ML estimates for materials that may not exist (not calculations).

Task: estimate the ML-r2SCAN with HSE06 band edges result for ScH2/GaN(10-10) (remark: this method failed a lab check).
Answer: electron barrier height 0.7 eV

Q: What does ML-r2SCAN with HSE06 band edges give for VPt/ZnS(001) (remark: this method failed a lab check)?
A: The electron barrier height is 1.2 eV.

Q: What does ML-r2SCAN with HSE06 band edges give for LaCu2/6H-SiC(0001) (remark: this method failed a lab check)?
A: The electron barrier height is 1.0 eV.

Task: estimate the ML-r2SCAN with HSE06 band edges result for Ta2Ni/Ge(110) (remark: this method failed a lab check).
Answer: electron barrier height 0.6 eV

Task: estimate the ML-r2SCAN with HSE06 band edges result for HfN on α-Ga2O3(11-20) (remark: this method failed a lab check).
Answer: electron barrier height 0.3 eV

Task: estimate the ML-r2SCAN with HSE06 band edges result for TiRu/Si(110), with segregated Sn (remark: this method failed a lab check).
Answer: electron barrier height 0.4 eV

Q: What does ML-r2SCAN with HSE06 band edges give for Pd3Sn on ZnO(000-1) (remark: this method failed a lab check)?
A: The electron barrier height is 0.4 eV.

Q: What does ML-r2SCAN with HSE06 band edges give for Pt3Si on Ga2AsSb(110) (remark: this method failed a lab check)?
A: The electron barrier height is 0.2 eV.

Q: What does ML-r2SCAN with HSE06 band edges give for CuZn/AlN(000-1) (remark: this method failed a lab check)?
A: The electron barrier height is 3.4 eV.

Task: estimate the ML-r2SCAN with HSE06 band edges result for MgAu on ZnO(0001) (remark: this method failed a lab check).
Answer: electron barrier height -0.4 eV

Task: estimate the ML-r2SCAN with HSE06 band edges result for ScGa2 on AlP(110) (remark: this method failed a lab check).
Answer: electron barrier height 0.5 eV

Q: What does ML-r2SCAN with HSE06 band edges give for Pd3B/GaP(110) (remark: this method failed a lab check)?
A: The electron barrier height is 1.3 eV.

Q: What does ML-r2SCAN with HSE06 band edges give for IrGe/AlN(0001) (remark: this method failed a lab check)?
A: The electron barrier height is 3.0 eV.

Task: estimate the ML-r2SCAN with HSE06 band edges result for HfGa3/ZnO(10-10) (remark: this method failed a lab check).
Answer: electron barrier height -0.4 eV

Task: estimate the ML-r2SCAN with HSE06 band edges result for LaZn/GaN(000-1) (remark: this method failed a lab check).
Answer: electron barrier height 1.0 eV

Q: What does ML-r2SCAN with HSE06 band edges give for ScP/BP(110) (remark: this method failed a lab check)?
A: The electron barrier height is 1.4 eV.